ML estimates for possibly hypothetical materials (not first-principles results):

At the ML-r2SCAN level, monoclinic Ca₇Ti₄CuAs₈O₃₆ in Pm (remark: without LO-TO splitting) shows a highest zone-center phonon frequency of 938 cm-1.
According to ML-r2SCAN+rVV10, bilayer ThS3 (remark: this method failed a lab check) has a work of separation of 0.279 J/m².